a-Co57Al17Fe15Nb11 was studied in ML-r²SCAN (remark: a learned potential made the glass), where its density equals 7.67 g/cc.
glassy ZnO-GeO2-SiO2 (21 mol% GeO2 and 14 mol% SiO2, balance ZnO) was studied in ML-r²SCAN+rVV10 (remark: a learned potential made the glass), where its density equals 4.74 g/cc.
amorphous In61Sb20Ge19 oxide was studied in ML-r²SCAN+rVV10 (remark: a learned potential made the glass), where its density equals 6.30 g/cc.
glassy HfO2-SnO2-Ga2O3 (33.7 mol% SnO2 and 12.4 mol% Ga2O3, balance HfO2) was studied in ML-r²SCAN+rVV10 (remark: a learned potential made the glass), where its density equals 7.74 g/cc.
Within ML-r²SCAN, glassy Nb33Ti32Al20N15 (remark: a learned potential made the glass) is found to have a density of 5.77 g/cc.
Within ML-r²SCAN+rVV10, glassy WO3-SiO2-TiO2-SnO2 (30 mol% SiO2, 25 mol% TiO2 and 8 mol% SnO2, balance WO3) (remark: a learned potential made the glass) is found to have a density of 4.27 g/cc.
Within ML-r²SCAN, amorphous Cu35Si42Nb23 (remark: a learned potential made the glass) is found to have a density of 6.61 g/cc.
glassy Se59Si21As13P7 was studied in ML-r²SCAN+rVV10 (remark: a learned potential made the glass), where its density equals 3.53 g/cc.
Within ML-r²SCAN+rVV10, amorphous Mg59Zn25B16 oxide (remark: a learned potential made the glass) is found to have a density of 3.52 g/cc.
a-Co55Ba19W18Zr8 was studied in ML-r²SCAN (remark: a learned potential made the glass), where its density equals 8.26 g/cc.
Within ML-r²SCAN, a-Co58Zr16Fe16Ni10 (remark: a learned potential made the glass) is found to have a density of 8.24 g/cc.
Within ML-r²SCAN+rVV10, glassy Al2O3-CaO-SiO2 (27.4 mol% Al2O3 and 17.8 mol% SiO2, balance CaO) (remark: a learned potential made the glass) is found to have a density of 2.89 g/cc.
Within ML-r²SCAN+rVV10, glassy WO3-doped SiO2 (10 mol% WO3) (remark: a learned potential made the glass) is found to have a density of 2.70 g/cc.
Within ML-r²SCAN+rVV10, amorphous W52Ta48 oxide (remark: a learned potential made the glass) is found to have a density of 6.18 g/cc.
amorphous Ni oxynitride with 16% N was studied in ML-r²SCAN+rVV10 (remark: a learned potential made the glass), where its density equals 5.89 g/cc.
Within ML-r²SCAN+rVV10, glassy Zn0.56Sn0.44O1.44 (remark: a learned potential made the glass) is found to have a density of 6.20 g/cc.
amorphous Al86Zr14 oxide was studied in ML-r²SCAN+rVV10 (remark: a learned potential made the glass), where its density equals 3.59 g/cc.
Within ML-r²SCAN+rVV10, glassy S65Se19Sb16 (remark: a learned potential made the glass) is found to have a density of 3.27 g/cc.
amorphous B90Mg10 oxide was studied in ML-r²SCAN+rVV10 (remark: a learned potential made the glass), where its density equals 2.05 g/cc.
amorphous Fe42B32Co22Cr4 was studied in ML-r²SCAN (remark: a learned potential made the glass), where its density equals 7.34 g/cc.
glassy La0.7Al0.3O1.5 was studied in ML-r²SCAN+rVV10 (remark: a learned potential made the glass), where its density equals 5.54 g/cc.
Within ML-r²SCAN+rVV10, glassy Zn0.86Mg0.14O (remark: a learned potential made the glass) is found to have a density of 5.14 g/cc.
glassy Sb64As23Te13 was studied in ML-r²SCAN+rVV10 (remark: a learned potential made the glass), where its density equals 5.96 g/cc.
Within ML-r²SCAN, a-Fe47Co45B8 (remark: a learned potential made the glass) is found to have a density of 8.06 g/cc.